formula	symmetry	case	method	VBM depth below vacuum [eV]
MgCoSiO4	Pnma	(210) surface, from the bulk band edges	ML-DFT (r2SCAN)	6.22
Rb₂AuC₂	P-3m1, no. 164	(10-1-1) surface plane, from the bulk band edges	ML-hybrid DFT (HSE06)	3.15
P₂O₃	P2₁/c, no. 14	(0 0 1) surface plane, from the bulk band edges	ML-r2SCAN+rVV10	6.32
CsNaPbF₆	P312, no. 149	(2-1-14) surface plane, from the bulk band edges	ML-hybrid DFT (HSE06)	10.27